Estimates for ideal, clean interfaces

ZrO2 (100) (Pca21) with a CuAlO2 (01-12) (R-3m) overlayer by ML-r2SCAN+rVV10 → work of interfacial separation 1.05 J m⁻²
C2/c Bi2Se3O10(100) on I41/amd TiO2(112) by ML-r2SCAN+rVV10 → work of interfacial separation 0.78 J m⁻²